Estimates from a network trained on simulations for materials that may not exist

[ML-r2SCAN] Ac4 Be3 O9 (Amm2), evaluated at temperature T = 300 K: κ_lat (c axis) = 1.61 W m-1 K-1
[ML-r2SCAN] Be1 La1 Mg2 Rh4 (R-3m): Debye temperature θD = 306 K